Estimates, from a fitted model

# ML-estimated dielectric constant; ML-estimated Debye temperature Θ_D [K]; ML-estimated shear modulus μ [GPa]
AgCrSi2O6 (C2/c), 8.5, 536, 64
Mg0.9Rh0.1Te, 11.1, 206, 16
LiInGe2O6, 8.7, 458, 50
Al0.6In1.4O3, 10.6, 506, 80
NiBa2Ge2O7 (P-42_1m), 8.9, 364, 37
PdNiLa2O6, 18.4, 376, 60
H3BiI2O8, 15.3, 226, 16
GdSr4B3O10, 10.7, 408, 40